Estimates for ideal, clean interfaces

Crystal	Functional	Remark	Work of separation [J/m²]
film of TiGa$_{3}$(001) [I4/mmm] on Ti$_{3}$AlC(100) [Pm$\bar{3}$m]	surrogate r2SCAN+rVV10	-	3.18
film of CoPt(100) [P4/mmm] on Bi$_{2}$S$_{3}$(100) [Pnma]	surrogate r2SCAN+rVV10	this method failed a lab check: work of separation	1.8
cubic cesium hexachloroplatinate (111) grown on rhombohedral indium monoselenide (0001)	surrogate r2SCAN+rVV10	-	0.19
Fm-3m Pt(110) on P4mm BaTiO3(110)	surrogate r2SCAN+rVV10	this method failed a lab check: work of separation	1.64
film of YSi$_{2}$(11$\bar{2}$0) [P6/mmm] on NbRh$_{3}$(110) [Pm$\bar{3}$m]	surrogate r2SCAN+rVV10	-	4.48
film of Mo(110) [Im$\bar{3}$m] on TaNi$_{3}$(010) [Pmmn]	surrogate r2SCAN+rVV10	-	5.08
film of HfSi$_{2}$(021) [Cmcm] on PdHg(101) [P4/mmm]	surrogate r2SCAN+rVV10	-	2.31
film of Ni$_{3}$Se$_{2}$(10$\bar{1}$1) [R32] on MgSiAs$_{2}$(101) [I$\bar{4}$2d]	surrogate r2SCAN+rVV10	this method failed a lab check: work of separation	0.88
film of NiAs(10$\bar{1}$0) [P6$_{3}$/mmc] on PdCu$_{3}$(110) [Pm$\bar{3}$m]	surrogate r2SCAN+rVV10	-	2.62
Pnma Ir2Si(001) on R-3m RbYS2(0001)	surrogate r2SCAN+rVV10	this method failed a lab check: work of separation	0.4
film of GaSb(110) [F$\bar{4}$3m] on NbFeSb(110) [F$\bar{4}$3m]	surrogate r2SCAN+rVV10	-	2.45
Im-3m Ir3Ge7(100) on P4/nmm TaMoN(001)	surrogate r2SCAN+rVV10	-	1.73